Surrogate-model predictions

Within estimated HSE06, interstitial N as a nearest neighbour of Na at a site normally held by Mo in bulk 2H-MoS2 (remark: shallow levels aren't counted) is found to have a ε(0/-1) − E_V of 0.51 eV.

Within ML-HSE06, the N_Ga-Y_Ga pair in wurtzite GaN (P63mc) (remark: shallow levels aren't counted) is found to have a thermodynamic +2/+1 level above the valence band of 0.78 eV.

The Nb_Si-Co_i pair in Si2N2O (Cmc21) was studied in ML-HSE06 (remark: shallow levels aren't counted), where its transition level above valence band (+1/0) equals 3.32 eV.

The Br_O-Ti_Ga pair in beta-Ga2O3 (C2/m) was studied in surrogate HSE06 (remark: shallow levels aren't counted), where its transition level above valence band (+2/+1) equals 2.95 eV.

Within surrogate HSE06, the 1NN complex of Be at an interstitial site with Be at an interstitial site in wurtzite ZnO is found to have a binding energy (positive if they attract) (between neutral defects) of -0.51 eV.

A vacancy left by a missing O atom immediately neighbouring Zn occupying one In site in InGaZnO4 (P2/m) (an ordered alloy) was studied in surrogate HSE06 (remark: shallow levels aren't counted), where its +1/-1 thermodynamic level (from VBM) equals 2.97 eV.

Within ML-estimated HSE06, the S_O substitutional defect immediately neighbouring the V_La defect in rhombohedral LaAlO3 (R-3c) (remark: shallow levels aren't counted) is found to have a +3/+1 thermodynamic level (from VBM) of 1.39 eV.

Within ML-predicted HSE06, an Au_Si substitution paired with beryllium substituting for carbon in 3C-SiC is found to have a binding energy (Fermi level at the valence band's top) of 2.21 eV.

Substitutional Re on the Sc sublattice paired with Si substituting for Sc in bixbyite Sc2O3 was studied in estimated HSE06 (remark: shallow levels aren't counted), where its transition level above valence band (0/-1) equals 4.75 eV.

Within ML-estimated DFT-HSE06, vanadium migration by the interstitial mechanism in C (Fd-3m) (diamond-cubic, charge +2) is found to have a migration barrier of 1.55 eV.

Sc at a site normally held by Ga with the Co interstitial as its nearest neighbour in zinc-blende GaP was studied in ML-HSE06 (remark: shallow levels aren't counted), where its ε(+1/0) referenced to the valence band edge equals 1.82 eV.

An extra, interstitial Cr atom beside an As_O substitution in rutile SnO2 (P42/mnm) was studied in ML-HSE06 (remark: shallow levels aren't counted), where its transition level above valence band (+2/+1) equals 1.97 eV.

Pt migration by the interstitial mechanism in BN (P63/mmc) (hexagonal, charge +2) was studied in estimated r2SCAN, where its hopping barrier for long-range diffusion equals 0.57 eV.

Within ML-predicted HSE06, Lu at a site normally held by Hf next to a vacancy on the Hf sublattice in monoclinic HfO2 (P21/c) (remark: shallow levels aren't counted) is found to have a thermodynamic charge transition level (-1/-3) from the valence band of 2.18 eV.

Within surrogate HSE06, a complex of a F atom occupying an O site and an extra, interstitial Cl atom in monoclinic ZrO2 (remark: shallow levels aren't counted) is found to have a +3/+2 charge-state transition energy above the VBM of 0.33 eV.

Ge on Si's site next to P on Si's site in β-Si3N4 was studied in ML-HSE06, where its complex binding energy with E_F at mid-gap equals 0.05 eV.